1. Ni4B3 on β-Ga2O3(-201): ML-r2SCAN with HSE06 band edges (remark: this method failed a lab check) Ec − EF at the interface 0.1 eV
2. Ag3Sb on Ga2AsP(110): ML-r2SCAN with HSE06 band edges (remark: this method failed a lab check) Ec − EF at the interface 1.3 eV
3. pentatantalum trisilicide contact to c-BN(001): ML-r2SCAN with HSE06 band edges (remark: this method failed a lab check) Ec − EF at the interface 3.1 eV
4. titanium disilicide contact to aluminum nitride (101̄0): ML-r2SCAN with HSE06 band edges (remark: this method failed a lab check) Ec − EF at the interface 2.3 eV
5. ZrNi₂Si₂ contact to zinc selenide (110): ML-r2SCAN with HSE06 band edges (remark: this method failed a lab check) Ec − EF at the interface 0.9 eV
6. ScPd₃ contact to aluminum nitride (101̄0): ML-r2SCAN with HSE06 band edges (remark: this method failed a lab check) Ec − EF at the interface 2.7 eV
7. NbZn₃ contact to H-terminated diamond(001): ML-r2SCAN with HSE06 band edges (remark: this method failed a lab check) Ec − EF at the interface 4.9 eV
8. Sc₂Pt contact to boron arsenide (001): ML-r2SCAN with HSE06 band edges (remark: this method failed a lab check) Ec − EF at the interface 0.9 eV
9. PtCoO2 on ZnO(0001): ML-r2SCAN with HSE06 band edges (remark: this method failed a lab check) Ec − EF at the interface 1.4 eV
10. Pd₅B₂ contact to SiGe(110): ML-r2SCAN with HSE06 band edges (remark: this method failed a lab check) Ec − EF at the interface 0.7 eV
11. thulium contact to zinc oxide (0001̄): ML-r2SCAN with HSE06 band edges (remark: this method failed a lab check; 4f levels left out) Ec − EF at the interface -0.1 eV
12. NiGa contact to germanium(111): ML-r2SCAN with HSE06 band edges (remark: this method failed a lab check) Ec − EF at the interface 0.6 eV
13. NbRh contact to O-terminated diamond(001): ML-r2SCAN with HSE06 band edges (remark: this method failed a lab check) Ec − EF at the interface 3.2 eV
14. Ta2C on Si(110), with segregated W: ML-r2SCAN with HSE06 band edges (remark: this method failed a lab check) Ec − EF at the interface 0.4 eV
15. ZrZn contact to indium arsenide (001): ML-r2SCAN with HSE06 band edges (remark: this method failed a lab check) Ec − EF at the interface -0.4 eV
16. TaPt2 on Si(110): ML-r2SCAN with HSE06 band edges (remark: this method failed a lab check) Ec − EF at the interface 0.6 eV
17. VPt₂ contact to zinc oxide (0001̄): ML-r2SCAN with HSE06 band edges (remark: this method failed a lab check) Ec − EF at the interface 0.2 eV
18. Re₃B contact to germanium(111): ML-r2SCAN with HSE06 band edges (remark: this method failed a lab check) Ec − EF at the interface 0.6 eV
19. Nb₃Au₂ contact to AlGaN₂(0001̄): ML-r2SCAN with HSE06 band edges (remark: this method failed a lab check) Ec − EF at the interface 2.0 eV
20. Zr₂Ni contact to β-Ga₂O₃(001): ML-r2SCAN with HSE06 band edges (remark: this method failed a lab check) Ec − EF at the interface -0.1 eV
21. NiSi2 on c-BN(110): ML-r2SCAN with HSE06 band edges (remark: this method failed a lab check) Ec − EF at the interface 2.7 eV
22. MoIr₃ contact to gallium nitride (0001̄): ML-r2SCAN with HSE06 band edges (remark: this method failed a lab check) Ec − EF at the interface 1.3 eV
23. YIn3 on c-BN(110): ML-r2SCAN with HSE06 band edges (remark: this method failed a lab check) Ec − EF at the interface 2.3 eV
24. W2B on Ge(001): ML-r2SCAN with HSE06 band edges (remark: this method failed a lab check) Ec − EF at the interface 0.6 eV
25. niobium-tin contact to AlGaN₂(0001): ML-r2SCAN with HSE06 band edges (remark: this method failed a lab check) Ec − EF at the interface 1.3 eV
26. nickel triphosphide contact to zinc telluride (001): ML-r2SCAN with HSE06 band edges (remark: this method failed a lab check) Ec − EF at the interface 1.4 eV
27. PtSn contact to silicon(001), with Sn segregation: ML-r2SCAN with HSE06 band edges (remark: this method failed a lab check) Ec − EF at the interface 0.7 eV
28. osmium dioxide contact to AlGaN₂(0001̄): ML-r2SCAN with HSE06 band edges (remark: this method failed a lab check) Ec − EF at the interface 2.9 eV
29. dihafnium silicide contact to diamond(111): ML-r2SCAN with HSE06 band edges (remark: this method failed a lab check) Ec − EF at the interface 4.1 eV
30. TaSi2 on GaN(10-10): ML-r2SCAN with HSE06 band edges (remark: this method failed a lab check) Ec − EF at the interface 0.6 eV
31. IrO2 on β-Ga2O3(100): ML-r2SCAN with HSE06 band edges (remark: this method failed a lab check) Ec − EF at the interface 1.7 eV
32. Zr2Ag on AlGaN2(0001): ML-r2SCAN with HSE06 band edges (remark: this method failed a lab check) Ec − EF at the interface 1.5 eV